# A fitted model's guesses for real and hypothetical materials

According to ML-DFT (r2SCAN), PtLa/silica (remark: a learned potential made the glass) has an unrelaxed work of separation of 1.81 J/m².
At the ML-DFT (r2SCAN) level, crystalline Ir3Ni on amorphous Al2O3 (remark: a learned potential made the glass) shows an unrelaxed work of separation of 1.26 J/m².
According to ML-DFT (r2SCAN), largely disordered LuTa on amorphous HfSiO4 with 2 O/nm² between them (remark: a learned potential made the glass) has an unrelaxed work of separation of 3.42 J/m².
According to ML-DFT (r2SCAN), Nb3Zr/silica (remark: a learned potential made the glass) has an unrelaxed work of separation of 2.57 J/m².